Values estimated by a neural network for real and hypothetical materials.

Ba₂OTe in I-42d
functional: ML-r2SCAN+rVV10
effective electron mass in the c direction: 0.58 mₑ

Na₂RuRh₂Se₆ in C2/m
functional: ML-r2SCAN shifted to the HSE06 gap
static refractive index n(0): 3.56